formula; space group; functional; remark; result
Ti3BeB4C; Amm2; ML-DFT-r2SCAN; -; resistivity ρ at 300 K 10.9 uOhm cm
(210) MgAu3Zn surface; P2_1/m; ML-RPBE; -; DFT-RPBE adsorption energy E_ads of H 0.25 eV
PrGeBi; Cmcm; ML-r²SCAN+rVV10, quasi-harmonic to first order; -; average linear CTE at room temperature (r2SCAN) 12.7 ppm/°C
amorphous Al20.4B17.2La2.4O60; -; ML-r²SCAN with HSE06's shift; "a learned potential made the glass; this method failed a lab check"; estimated Tauc-plot optical bandgap 6.71 eV